Estimated by a model fitted to DFT

We ran ML-predicted HSE06 on Se migration by the interstitial mechanism in Si3N4 (P63/m) (β-phase, charge 0) and found that its migration barrier is 0.34 eV.